Machine-learning estimates, not calculations

compound, symmetry, case, method, migration barrier [eV]
SiC, F-43m, "vanadium migration by the interstitial mechanism, 3C, charge +2", estimated HSE06, 2.81